Learned estimates of DFT results for materials that may not exist (not calculations)

When WHf2B6 (P6/mmm, No. 191) is calculated with ML-r2SCAN, the incompressibility is 284 GPa.

When Li3Ba8Si2As7 (Pccn, No. 56) is calculated with ML-r2SCAN+rVV10, the incompressibility is 38 GPa.

We ran ML-r2SCAN on Li2CuAl2 (R-3m) and found that its incompressibility is 67 GPa.

When Si2Te3P2Se3 (P1, No. 1) is calculated with ML-r2SCAN+rVV10, the incompressibility is 17 GPa.

When InMnCuO3 (R3m, No. 160) is calculated with ML-r2SCAN, the incompressibility is 131 GPa.

We ran ML-r2SCAN on Ag4PdGa3 (P4/mmm) and found that its incompressibility is 105 GPa.

We ran ML-r2SCAN on CuH4P2S6 (P21/c, No. 14) and found that its incompressibility is 12 GPa.

We ran ML-r2SCAN on Ru2K4H7P4O18 (P21/c, No. 14) and found that its incompressibility is 40 GPa.

When Zn2SrNa2S4 (C2/m, No. 12) is calculated with ML-r2SCAN, the incompressibility is 40 GPa.

We ran ML-r2SCAN on NaBrO3 (Pnma, No. 62) and found that its incompressibility is 32 GPa.

We ran ML-r2SCAN on La8Ce2Ga4Cu (P63/mmc) and found that its incompressibility is 41 GPa.

We ran ML-r2SCAN on AlAu4S2 (P-3, No. 147) and found that its incompressibility is 88 GPa.

We ran ML-r2SCAN on Pd4MoOs3 (Im-3m) and found that its incompressibility is 281 GPa.

We ran ML-r2SCAN+rVV10 on Bi10AgSr17CsBr6 (Pmm2, No. 25) and found that its incompressibility is 26 GPa.

We ran ML-r2SCAN on SrBNi2P2 (P63/mmc) and found that its incompressibility is 118 GPa.

We ran ML-r2SCAN on AuRh5Ir6In3La11 (Cmmm, No. 65) and found that its incompressibility is 89 GPa.

We ran ML-r2SCAN on MnYSr2 (P4mm, No. 99) and found that its incompressibility is 21 GPa.

We ran ML-r2SCAN on TiNbIn2Cu2AgPd (Pmmn) and found that its incompressibility is 136 GPa.

We ran ML-r2SCAN on Zn3Pt2Sr2 (C2/m, No. 12) and found that its incompressibility is 65 GPa.

When PbTaN (P4/nmm) is calculated with ML-r2SCAN, the incompressibility is 76 GPa.

When Cu2PdLa (Cmcm, No. 63) is calculated with ML-r2SCAN, the incompressibility is 91 GPa.

We ran ML-r2SCAN on ScLuO3 (P63cm, No. 185) and found that its incompressibility is 170 GPa.

When Ag2KBr3 (P1, No. 1) is calculated with ML-r2SCAN, the incompressibility is 17 GPa.

When CsLuCdSe3 (Cmcm) is calculated with ML-r2SCAN+rVV10, the incompressibility is 28 GPa.